Estimates, from a fitted model

Table. ML-estimated Debye temperature Θ_D [K].
Zr$_2$NiTe$_2$ (zirconium nickel telluride): 230
GaBMo (Cmcm): 560
DyAl0.75Si0.25Au: 250
PdBiSeO: 210
Li$_2$Ni$_2$Sb$_2$O: 280
Na2AgP: 260
MgSb$_2$Au: 190
TaSiS$_2$: 330